Machine-learning estimates, not calculations

| formula | method | remark | work of separation W_sep [J m⁻²] |
|---|---|---|---|
| cubic Y2C3(100) covered by tetragonal Hf3Te2(001) | ML-predicted r2SCAN+rVV10 | - | 1.11 |
| Pmmn Cu3Al(001) on C2/m As2Te3(100) | ML-predicted r2SCAN+rVV10 | this method failed a lab check: work of separation | 1.03 |
| hexagonal YCo5(0001) covered by tetragonal Sn(100) | ML-predicted r2SCAN+rVV10 | - | 2.92 |
| cubic AlAs(110) covered by rhombohedral CaSnO3(10-14) | ML-predicted r2SCAN+rVV10 | - | 1.84 |